Estimated by a model fitted to DFT

surrogate HSE06 predicts that Fe on Hf's site next to a vacancy of Zr in HfZrO4 (space group Pc) (an ordered alloy) (remark: shallow levels aren't counted) has a charge transition level (+1/0) below the conduction band minimum of 4.81 eV.
ML-HSE06 gives a Na interstitial beside a N atom occupying an O site in beta-Ga2O3 (space group C2/m) (remark: shallow levels aren't counted) a transition level below conduction band (+2/+1) of 2.81 eV.
estimated HSE06 gives the As_Ga-In_Ga complex in cubic GaAs (remark: shallow levels aren't counted) a transition level below conduction band (+2/+1) of 0.89 eV.
ML-predicted HSE06 predicts that Re on Mo's site next to interstitial Co in 2H-MoS2 (space group P63/mmc) (remark: shallow levels aren't counted) has a E_C − ε(+2/+1) of 0.98 eV.
ML-estimated HSE06 gives a complex of one Ta atom in place of a host Zr atom and W substituting for Zr at nearest-neighbour separation in monoclinic ZrO2 (remark: shallow levels aren't counted) a transition level below conduction band (+3/+2) of 2.39 eV.
ML-estimated HSE06 predicts that a complex of the Ti_Al substitutional defect and substitutional Be on the Al site at nearest-neighbour separation in α-Al2O3 (remark: shallow levels aren't counted) has a ε(+1/0) measured down from the conduction band edge of 7.42 eV.
surrogate HSE06 predicts that a complex of boron at an indium site and a Si_In substitution in c-In2O3 (remark: shallow levels aren't counted) has a distance of the +3/+2 level below the conduction band of 2.46 eV.
ML-predicted HSE06 gives the Sc_Si substitutional defect and an interstitial Cr atom side by side in silicon (remark: shallow levels aren't counted) a +1/0 transition level relative to the CBM (downward) of 0.74 eV.
ML-estimated HSE06 gives P on O's site next to a vacancy of O in hexagonal La2O3 (remark: shallow levels aren't counted) a transition level below conduction band (+3/+1) of 2.9 eV.
estimated HSE06 gives Ta occupying one Si site immediately neighbouring the Ni_i defect in Si2N2O (space group Cmc21) (remark: shallow levels aren't counted) a ε(0/-1) measured down from the conduction band edge of 1.99 eV.
surrogate HSE06 predicts that fluorine on the oxygen site next to interstitial potassium in α-quartz SiO2 (remark: shallow levels aren't counted) has a charge transition level (+2/0) below the conduction band minimum of 3.92 eV.
estimated HSE06 gives Sn occupying one In site directly beside Cr at an interstitial site in CuAu-type InGaAs2 (an ordered alloy) (remark: shallow levels aren't counted) a transition level below conduction band (+1/0) of 0.01 eV.
surrogate HSE06 gives the Li_Hf-H_i complex in monoclinic HfO2 (space group P21/c) (remark: shallow levels aren't counted) a charge transition level (-2/-4) below the conduction band minimum of 0.68 eV.
ML-HSE06 predicts that a nearest-neighbor pair of interstitial Co and Al replacing a Sc atom in cubic Sc2O3 (remark: shallow levels aren't counted) has a 0/-1 transition level relative to the CBM (downward) of 0.52 eV.
ML-HSE06 predicts that the Cu_i-Li_i pair in 4H-SiC (space group P63mc) (remark: shallow levels aren't counted) has a +2/0 transition level relative to the CBM (downward) of 1.11 eV.
ML-HSE06 gives a Re_Zn substitution paired with a F_i interstitial in crystalline InGaZnO4, with Ga and Zn ordered in rows (remark: shallow levels aren't counted) a ε(+2/+1) measured down from the conduction band edge of 1.01 eV.